# Estimates from a network trained on simulations

Calculations on an Al$_{3}$PSe$_{3}$(11$\bar{2}$0) slab (R3m, rhombohedral) with ML-r2SCAN+rVV10 yield a surface formation energy of 0.75 J/m². Calculations on a Na$_{2}$SiTe$_{2}$Se(010) slab (Cc, monoclinic) with ML-r²SCAN yield a surface formation energy of 0.21 J/m². With ML-r²SCAN, we obtain for the (001) surface of CaIrAl5 (P4/mmm) a surface formation energy of 1.07 J/m². Calculations on a Cr$_{5}$C$_{12}$N$_{18}$(100) slab (P2$_{1}$/c, monoclinic) with ML-r²SCAN yield a surface formation energy of 0.43 J/m². Calculations on a Sr$_{4}$Ta$_{4}$Ti$_{2}$SnPd(0001) slab (R$\bar{3}$m, rhombohedral) with ML-r²SCAN yield a surface formation energy of 0.38 J/m². With ML-r2SCAN+rVV10, we obtain for the (112) surface of RuTaO4 (I41md) a surface formation energy of 1.82 J/m². With ML-r2SCAN+rVV10, we obtain for a CsBaPS$_{4}$(011) slab (Pnma, orthorhombic) a surface formation energy of 0.32 J/m². With ML-r²SCAN, we obtain for a MnFe$_{5}$Al$_{4}$(10$\bar{1}$4) slab (R$\bar{3}$m, rhombohedral) a surface formation energy of 2.02 J/m². With ML-r2SCAN+rVV10, we obtain for the (010) surface of Ag2ZnSiTe2S2 (C2) a surface formation energy of 0.47 J/m². Calculations on the (10-17) surface of Ba2Lu2MgTi3O12 (R-3m) with ML-r²SCAN yield a surface formation energy of 1.13 J/m². Calculations on a La$_{2}$Si$_{2}$O$_{7}$(101) slab (Pnma, orthorhombic) with ML-r²SCAN yield a surface formation energy of 1.00 J/m². With ML-r²SCAN, we obtain for an Ir$_{8}$S$_{2}$Ge(101) slab (C2/m, monoclinic) a surface formation energy of 1.35 J/m².